* tetragonal FePt(001) on cubic TiPtSn(100): ML-r2SCAN+rVV10 with HSE06 band edges (remark: this method failed a lab check) Schottky barrier height for electrons 0.81 eV
* nickel titanate (NiTiO$_{3}$) (#99), titanium vacancy ($\mathrm{V_{Ti}}$): ML-r2SCAN with HSE06 band edges (remark: further charges may be stable) (0/-) CTL above the VBM 0.97 eV
* barium orthogermanate (Ba$_{2}$GeO$_{4}$) (#62), tellurium-for-oxygen substitution ($\mathrm{Te_{O}}$): ML-HSE06 (remark: further charges may be stable) (0/-) CTL above the VBM 4.88 eV
* non-crystalline Mg$_{25.4}$Si$_{10.7}$Ta$_{4.9}$O$_{59}$: ML-r2SCAN (remark: a learned potential made the glass) estimated bandgap with tail states 4.11 eV
* hafnium oxide (HfO$_{2}$) (#60), (001) face, from the bulk band edges: ML-r2SCAN ionisation energy 8.10 eV
* C$_{6}$H$_{6}$Br$_{2}$O$_{3}$ (#15): ML-r2SCAN+rVV10 CBM effective mass 4.9 m_e
* LiB$_{5}$C (#99): ML-HSE06 estimated energy gap 2.03 eV
* bismuth selenide (Bi$_{2}$Se$_{3}$) (#166), selenium-on-bismuth antisite ($\mathrm{Se_{Bi}}$), in the growth that favours it most: ML-r2SCAN+rVV10 with HSE06 band edges (remark: further charges may be stable) defect formation enthalpy with the Fermi energy at midgap 0.95 eV
* Mo3Al2Ge4 (C222), (111) surface: ML-r2SCAN E$_{surf}$ 1.78 J/m2
* Sn$_{2}$NiBa$_{2}$O$_{7}$ (#139): ML-r2SCAN ε$_{inf}$ 4.36
* non-crystalline gallium-antimony-tellurium (5 at.% Ga, 17 at.% Sb and 78 at.% Te): an ML model of a learned potential ρ 5.94 g cm⁻³
* BePd contact on c-BN(001): ML-r2SCAN with HSE06 band edges (remark: this method failed a lab check) Schottky barrier height for electrons 3.05 eV
* ReK$_{2}$Br$_{5}$Cl (#107): ML-r2SCAN K$_{0}$ 13.9 GPa
* NbAl7 (Cmmm), (110) surface: ML-r2SCAN workfunction 4.22 eV
* CuSr$_{2}$Ge$_{3}$ (#69), (012) face: ML-r2SCAN E$_{surf}$ 0.82 J/m2
* AgK$_{2}$SbS$_{4}$ (#34): ML-HSE06 ε$_{inf}$ 4.44